ML-r2SCAN+rVV10 with HSE06 band edges gives monolayer BiOI on W(110) (remark: this method failed a lab check) an electron barrier of -0.61 eV.